These calculated values have been blurred a little, so none is exact.

Based on approximate DFT-r2SCAN, the lowest energy found relative to the nearest pair (charge -1, 4.45 Å apart) for the strontium–fluorine complex (Sr_Hf–F_O) in HfZrO4 (Pc, ordered alloy phase) is estimated at 0.22 eV.
Going by approximate dielectric-dependent hybrid with spin–orbit coupling, the electron barrier from the first layer into the second for the PbZr0.75Ti0.25O3/SrZrO3 interface, (001) orientation, at the in-plane lattice constant of SrZrO3 (remark: this method failed a lab check: barrier for electrons) should be 1.51 eV.
Going by approximate DFT-HSE06, the metastable transition level below conduction band (+1/0) for Ge on Y's site next to interstitial H in cubic Y2O3 (Ia-3) should be 2.90 eV.
We report the approximate r²SCAN+rVV10 with HSE06 band edges conduction offset (film less substrate) for RuSe2(100) (Pa-3) on a SnO(001) (P4/nmm) substrate as about -0.21 eV.
What does approximate DFT-HSE06 give for the metastable transition level above valence band (0/-1) of the lanthanum–lanthanum complex (La_Hf–La_Hf) in monoclinic HfO2 (P2_1/c) (remark: the host may rearrange around La_Hf–La_Hf(0))? 1.27 eV.
The approximate DFT-HSE06 binding energy (positive if they attract) (between neutral defects) for the nitrogen–carbon complex (N_C–C_Si) in 4H-SiC is 0.7 eV.
Within approximate DFT-r2SCAN, the transition level above valence band (+1/0) for the oxygen–oxygen complex (O_i–O_i) in corundum (Al2O3) comes to 0.7 eV.
The approximate r²SCAN+rVV10 with HSE06 band edges data give the hole barrier from the lower sheet into the upper for PtSe2 on PtTeS (remark: this method failed a lab check: barrier for holes) as about -0.77 eV.
Based on approximate DFT-HSE06, the transition level above valence band (-1/-2) for La on Hf's site next to Ta on Hf's site in monoclinic HfO2 (P21/c) is estimated at 5.18 eV.
The approximate r²SCAN+rVV10 value of the work of separation for a Ga2AsP(100) (P-4m2) [zincblende (110)]/InS(100) (Pnnm) junction is about 1.1 J/m².
For the carbon–beryllium complex (C_N–Be_Al) in AlN, the binding energy (positive if they attract) (between neutral defects) expected from approximate DFT-HSE06 is 1.01 eV.
Here the energy relative to the main interface site (in place of Ge, in the interior of Ge) for Mg in place of Ge at the interface of GaAs on Ge(110) (1.46×10¹⁴ per cm²) is given by approximate DFT-r2SCAN as about 0.42 eV.
Entry for the oxygen–molybdenum complex (O_S–Mo_W) in 2H-WS2: approximate DFT-r2SCAN lowest energy found relative to the nearest pair (charge 0, 3.96 Å apart) = about -0.25 eV.
The predicted segregation energy (from the interior of InP) for nitrogen sitting on arsenic or phosphorus sites where the In0.5Ga0.5As layer meets the underlying InP(001) (areal density 1.43 × 10¹⁴ cm⁻²), using approximate DFT-HSE06, is 0.01 eV.
Here the segregation energy (from the interior of Si) for phosphorus occupying Ge or Si lattice sites at the interface of germanium on (001)-oriented silicon (areal density 0.84 × 10¹⁴ cm⁻²) is given by approximate DFT-r2SCAN as 0.01 eV.
[approximate DFT-HSE06] The binding energy (positive if they attract) (between neutral defects) for Sc on Hf's site next to Sc on Hf's site in monoclinic HfO2 (P21/c) is about 1.20 eV.
Using approximate r²SCAN+rVV10 with HSE06 band edges, we find that the electron barrier from the lower sheet into the upper for InSe/HfNI bilayer is about -0.53 eV.
